Estimates for ideal, clean interfaces

ML-predicted r2SCAN+rVV10 run on Pm-3m ScPt (111) deposited on F-43m NiMnSb (111) finished: work of separation = 3.11 J/m²
ML-predicted r2SCAN+rVV10 run on P-62m TaN (10-10) deposited on P4/mbm Nb3B2 (100) finished: work of separation = 4.89 J/m²